{"compound": "CaSm3Sc3N", "space_group": "R3m, rhombohedral", "method": "ML-HSE06 hybrid DFT", "remark": "4f levels left out", "estimated band gap [eV]": 0.0}
{"compound": "Cs2PuF7", "space_group": "C2/c, monoclinic", "method": "ML-HSE06 hybrid DFT", "estimated band gap [eV]": 3.3}